Machine-learning estimates, not calculations

{"compound": "rhombohedral Ti5Al2C3 (0001)/tetragonal TaP (103) junction", "method": "estimated r2SCAN+rVV10", "work of separation [J/m²]": 4.2}
{"compound": "hexagonal Ru (0001)/orthorhombic AlTaO4 (010) junction", "method": "estimated r2SCAN+rVV10", "remark": "this method failed a lab check: work of separation", "work of separation [J/m²]": 1.6}
{"compound": "P63/mmc MnAs(10-10) on Cmcm ScGe2(010)", "method": "estimated r2SCAN+rVV10", "work of separation [J/m²]": 1.8}
{"compound": "hexagonal NbB2 (0001)/monoclinic YTaO4 (001) junction", "method": "estimated r2SCAN+rVV10", "remark": "this method failed a lab check: work of separation", "work of separation [J/m²]": 2.4}
{"compound": "P-4m2 InGaSb2(001) [zincblende (100)] on P42/mnm MgF2(110)", "method": "estimated r2SCAN+rVV10", "work of separation [J/m²]": 0.4}
{"compound": "cubic GaAs (110)/tetragonal Sr2ZnN2 (001) junction", "method": "estimated r2SCAN+rVV10", "work of separation [J/m²]": 0.5}
{"compound": "B2 YAg (100)/rhombohedral CrGeTe3 (0001) junction", "method": "estimated r2SCAN+rVV10", "remark": "this method failed a lab check: work of separation", "work of separation [J/m²]": 1.9}
{"compound": "hexagonal Pt2Si3 (0001)/cubic Ca3SnO (110) junction", "method": "estimated r2SCAN+rVV10", "remark": "this method failed a lab check: work of separation", "work of separation [J/m²]": 1.8}
{"compound": "rhombohedral Ni3S2 (10-11)/tetragonal Ca4As2O (001) junction", "method": "estimated r2SCAN+rVV10", "remark": "this method failed a lab check: work of separation", "work of separation [J/m²]": 1.1}
{"compound": "Pnma Cr3C(010) on P-3m1 Er2O2Se(0001)", "method": "estimated r2SCAN+rVV10", "remark": "this method failed a lab check: work of separation", "work of separation [J/m²]": 2.6}
{"compound": "cubic ScS (100)/monoclinic Pd7Se2 (001) junction", "method": "estimated r2SCAN+rVV10", "work of separation [J/m²]": 2.1}
{"compound": "trigonal La2O3 (0001)/trigonal SrGeTeO6 (0001) junction", "method": "estimated r2SCAN+rVV10", "work of separation [J/m²]": 0.9}
{"compound": "tetragonal Zr2Ni (211)/rock-salt LaBi (100) junction", "method": "estimated r2SCAN+rVV10", "work of separation [J/m²]": 1.8}
{"compound": "tetragonal KAgO (110)/chalcopyrite CaGeN2 (100) junction", "method": "estimated r2SCAN+rVV10", "work of separation [J/m²]": 0.8}
{"compound": "hexagonal Ti2AlC (0001)/cubic ScS (100) junction", "method": "estimated r2SCAN+rVV10", "work of separation [J/m²]": 2.5}
{"compound": "Im-3m K(100) on P-6m2 NbN(10-10)", "method": "estimated r2SCAN+rVV10", "work of separation [J/m²]": 1.2}
{"compound": "fcc Ni (111)/tetragonal La2O2Te (101) junction", "method": "estimated r2SCAN+rVV10", "remark": "this method failed a lab check: work of separation", "work of separation [J/m²]": 0.9}
{"compound": "orthorhombic PdF4 (010)/cubic SrTiO3 (100) junction", "method": "estimated r2SCAN+rVV10", "work of separation [J/m²]": 1.9}
{"compound": "orthorhombic Pd3S (110)/orthorhombic La3TaO7 (001) junction", "method": "estimated r2SCAN+rVV10", "remark": "this method failed a lab check: work of separation", "work of separation [J/m²]": 1.1}
{"compound": "tetragonal W5Si3 (100)/hcp Os (10-11) junction", "method": "estimated r2SCAN+rVV10", "work of separation [J/m²]": 4}
{"compound": "R-3m Sr3V2O8(0001) on R-3c AlF3(0001)", "method": "estimated r2SCAN+rVV10", "work of separation [J/m²]": 0.5}
{"compound": "Fd-3m ZrMo2(110) on C2/m Hf2Te(001)", "method": "estimated r2SCAN+rVV10", "work of separation [J/m²]": 2.6}
{"compound": "β′-TaRu (101)/orthorhombic BaZnOS (110) junction", "method": "estimated r2SCAN+rVV10", "remark": "this method failed a lab check: work of separation", "work of separation [J/m²]": 2.7}
{"compound": "tetragonal CoPt (100)/cubic CdSe (110) junction", "method": "estimated r2SCAN+rVV10", "remark": "this method failed a lab check: work of separation", "work of separation [J/m²]": 1.5}